Formula & Space group & System & Theory & Remark & Result \\
\hline
Ac5Pb3Ge & P63/mcm & - & ML-r2SCAN & - & bulk elastic modulus 43 GPa \\
orthorhombic CrAg$_{5}$I$_{4}$Cl$_{4}$ & P2$_{1}$2$_{1}$2 & - & ML-r2SCAN+U+rVV10 & without LO-TO splitting & highest optical phonon frequency at Γ 314 cm-1 \\
tetragonal Ti$_{2}$NiPtCu$_{2}$Al$_{2}$ & P-4m2 & - & ML-r2SCAN & - & estimated energy gap 0.0 eV \\
orthorhombic Rb$_{3}$KBr$_{4}$ & Cmmm & neutral Br vacancy (V$_{Br}$), Br-rich limit & ML-r2SCAN+rVV10 & - & ΔE$_{f}$ 4.4 eV \\